Surrogate-model predictions:

1. LiBiW2O8 (P-1), (100) surface: ML-DFT-r2SCAN ionization potential (IP) 6.75 eV
2. Pd₂P₂O₇ (C2/c, #15), (100) surface plane: ML-DFT-r2SCAN ionization potential (IP) 6.58 eV
3. Sc₂GeI₂ (R-3m, #166), (10-11) surface plane: ML-r²SCAN+rVV10 ionization potential (IP) 4.60 eV
4. Cs₃Sc₂Cl₆F₃ (P-3m1, #164), (0001) surface plane: ML-DFT-r2SCAN ionization potential (IP) 6.88 eV